Rough figures, taken from calculations and perturbed at random.

Checked the approximate r2SCAN (VASP, relaxed, k points: 4) ΔΦBn for As for Si in plane 3 (site 2, with 2 Ge and 2 Si as neighbours) at a contact of amorphous Ti0.50(Si,Ge)0.50 on Si0.5Ge0.5, sample 12 and got -0.89 eV.
At the approximate r2SCAN+rVV10 with HSE06 band edges level, the ΦBn for Cr(110) on LiYF4(112) (scheelite structure) is about 3.8 eV.
[approximate DFT (r2SCAN)] The ΔE_seg (Si₀.₅Ge₀.₅ bulk → interface) for phosphorus substituted for germanium or silicon at the interface of Si₀.₅Ge₀.₅ grown on Si(110) (1.19 × 10¹⁴ atoms per square centimeter) (remark: the alloy is an ordered stand-in) is 0.0 eV.
Within approximate hybrid DFT (HSE06), the metastable transition level ε(3−/2−) measured down from the CBM for the Oᵢ–Al_Si center in 4H-silicon carbide comes to 0.58 eV.
Applied to the HfSiO₄ (110) (I4₁/amd)/MnF₂ (101) (P4₂/mnm) interface, approximate r2SCAN+rVV10 with HSE06 band edges gives the conduction band step from the substrate to the film as about 1.3 eV.
According to approximate dielectric-dependent hybrid with spin–orbit coupling, the valence band step from the second layer to the first layer for the interface of SrTiO₃ with CaHf₀.₇₅Ti₀.₂₅O₃ grown on SrTiO₃(001) equals 0.67 eV.
System: Mg substituting for Ge or Si at the Si/Si₀.₇₅Ge₀.₂₅(001) interface (1.66 × 10¹⁴ atoms per square centimeter) (remark: the alloy is an ordered stand-in); functional: approximate hybrid DFT (HSE06); segregation energy relative to bulk silicon: about -0.31 eV.
For substitutional Ga on the Ge site coordinated by 5 Ti and 1 Ge (site 1) in an amorphous Ti₀.₅₀(Si,Ge)0.50 contact layer on Si₀.₅Ge₀.₅ (sample 13), the approximate r2SCAN (VASP, unrelaxed, k points: 2) ΔΦBn is about 0.06 eV.
